hexagonal Sc₅Si₃(101̄0)/rhombohedral RbLuSe₂(101̄4) was studied in ML-r2SCAN+rVV10 with HSE06 band edges (remark: this method failed a lab check), where its Schottky barrier height for electrons equals 0.36 eV. Pm-3m YZn(100) on Pnma CaZrO3(010), fit 2 was studied in ML-r2SCAN+rVV10 with HSE06 band edges (remark: this method failed a lab check), where its Schottky barrier height for electrons equals 1.02 eV. cubic TiC(100)/rhombohedral InF₃(0001) was studied in ML-r2SCAN+rVV10 with HSE06 band edges (remark: this method failed a lab check), where its Schottky barrier height for electrons equals 1.06 eV. bcc Cr(100)/orthorhombic CaSO₄(001) was studied in ML-r2SCAN+rVV10 with HSE06 band edges (remark: this method failed a lab check), where its Schottky barrier height for electrons equals 2.77 eV. Within ML-r2SCAN+rVV10 with HSE06 band edges, Pm-3m LaZn(111) on Pnma Ca2SiO4(100), fit 2 (remark: this method failed a lab check) is found to have a Schottky barrier height for electrons of 1.14 eV. tetragonal Pd₄Se(001)/cubic KCl(100), coincidence cell 2 was studied in ML-r2SCAN+rVV10 with HSE06 band edges (remark: this method failed a lab check), where its Schottky barrier height for electrons equals 2.60 eV. Within ML-r2SCAN+rVV10 with HSE06 band edges, P63/mmc Sr(0001) on I-42d CuInS2(101) (remark: this method failed a lab check) is found to have a Schottky barrier height for electrons of 0.03 eV. Within ML-r2SCAN+rVV10 with HSE06 band edges, face-centered cubic Pd(111)/tetragonal CuGaS₂(110) (remark: this method failed a lab check) is found to have a Schottky barrier height for electrons of 1.05 eV. α-Co₂Si(101)/InSe(0001) (P6₃/mmc) was studied in ML-r2SCAN+rVV10 with HSE06 band edges (remark: this method failed a lab check), where its Schottky barrier height for electrons equals 0.33 eV. tetragonal WSi₂(001)/trigonal SrZn₂As₂(0001) was studied in ML-r2SCAN+rVV10 with HSE06 band edges (remark: this method failed a lab check), where its Schottky barrier height for electrons equals 0.57 eV. cubic Nb₃Sn(110)/cubic InP(110), coincidence cell 2 was studied in ML-r2SCAN+rVV10 with HSE06 band edges (remark: this method failed a lab check), where its Schottky barrier height for electrons equals 0.49 eV. Within ML-r2SCAN+rVV10 with HSE06 band edges, tetragonal WSi₂(110)/monoclinic HfZrO₄(001) [ferroelectric hafnia (100)] (remark: this method failed a lab check) is found to have a Schottky barrier height for electrons of 1.62 eV. Pm-3m Pd3Sn(111) on R-3m Bi2Te3(0001) was studied in ML-r2SCAN+rVV10 with HSE06 band edges (remark: this method failed a lab check), where its Schottky barrier height for electrons equals -0.70 eV. face-centered cubic Pt(111)/cubic TiPtGe(110), coincidence cell 2 was studied in ML-r2SCAN+rVV10 with HSE06 band edges (remark: this method failed a lab check), where its Schottky barrier height for electrons equals 0.99 eV. Within ML-r2SCAN+rVV10 with HSE06 band edges, hexagonal Mg(0001)/rhombohedral KYS₂(101̄4), coincidence cell 3 (remark: this method failed a lab check) is found to have a Schottky barrier height for electrons of 0.62 eV. hexagonal Pm(0001)/bixbyite Dy₂O₃(110), coincidence cell 2 was studied in ML-r2SCAN+rVV10 with HSE06 band edges (remark: this method failed a lab check; 4f levels left out), where its Schottky barrier height for electrons equals 0.96 eV. cubic TiN(100)/orthorhombic MgB₇(011) was studied in ML-r2SCAN+rVV10 with HSE06 band edges (remark: this method failed a lab check), where its Schottky barrier height for electrons equals 1.24 eV. hexagonal Mo₂GaC(0001)/rhombohedral B₆As(011̄2) was studied in ML-r2SCAN+rVV10 with HSE06 band edges (remark: this method failed a lab check), where its Schottky barrier height for electrons equals 1.25 eV. Within ML-r2SCAN+rVV10 with HSE06 band edges, orthorhombic Pt₃Ge₂(100)/cubic GaP(110) (remark: this method failed a lab check) is found to have a Schottky barrier height for electrons of 1.41 eV. Within ML-r2SCAN+rVV10 with HSE06 band edges, tetragonal TiAl(110)/orthorhombic BeSiN₂(010) (remark: this method failed a lab check) is found to have a Schottky barrier height for electrons of 3.16 eV. Within ML-r2SCAN+rVV10 with HSE06 band edges, CsCl-type PrMg(111)/cubic BaF₂(110), coincidence cell 3 (remark: this method failed a lab check; 4f levels left out) is found to have a Schottky barrier height for electrons of 1.33 eV. Within ML-r2SCAN+rVV10 with HSE06 band edges, hexagonal Mg(101̄1)/rhombohedral GeSb₂Te₄(0001) (remark: this method failed a lab check) is found to have a Schottky barrier height for electrons of -0.17 eV. Fm-3m Au(111) on I41/a BaMoO4(001) was studied in ML-r2SCAN+rVV10 with HSE06 band edges (remark: this method failed a lab check), where its Schottky barrier height for electrons equals 2.04 eV. Within ML-r2SCAN+rVV10 with HSE06 band edges, trigonal PtSe₂(0001)/α-B₆O(011̄2) (remark: this method failed a lab check) is found to have a Schottky barrier height for electrons of 1.22 eV. pyrite-type PdSb₂(110)/orthorhombic ThS₂(100) was studied in ML-r2SCAN+rVV10 with HSE06 band edges (remark: this method failed a lab check), where its Schottky barrier height for electrons equals 0.08 eV. Within ML-r2SCAN+rVV10 with HSE06 band edges, P42/mnm CrO2(100) on P21/c ZrO2(110), fit 2 (remark: this method failed a lab check) is found to have a Schottky barrier height for electrons of 3.65 eV. orthorhombic CoB(001)/monoclinic Al₂O₃(100) was studied in ML-r2SCAN+rVV10 with HSE06 band edges (remark: this method failed a lab check), where its Schottky barrier height for electrons equals 2.65 eV. P63/mmc Mg(10-10) on Cmc21 Bi2SiO5(110) was studied in ML-r2SCAN+rVV10 with HSE06 band edges (remark: this method failed a lab check), where its Schottky barrier height for electrons equals 0.32 eV. Within ML-r2SCAN+rVV10 with HSE06 band edges, Fm-3m Ag(111) on R-3c GaF3(10-14) (remark: this method failed a lab check) is found to have a Schottky barrier height for electrons of 1.37 eV. Within ML-r2SCAN+rVV10 with HSE06 band edges, hexagonal WC(101̄0)/C54 RuAl₂(001) (remark: this method failed a lab check) is found to have a Schottky barrier height for electrons of 0.65 eV. Within ML-r2SCAN+rVV10 with HSE06 band edges, trigonal NiTe₂(0001)/cubic MgSe(100), coincidence cell 2 (remark: this method failed a lab check) is found to have a Schottky barrier height for electrons of 1.70 eV. B2 LiTl(110)/orthorhombic KAs(001) was studied in ML-r2SCAN+rVV10 with HSE06 band edges (remark: this method failed a lab check), where its Schottky barrier height for electrons equals 0.84 eV.